ML-r2SCAN+U gives the neutral O vacancy in Ba₅(BO₃)₃Cl [C222₁, no. 20] (O-rich) a defect formation energy of 6.19 eV.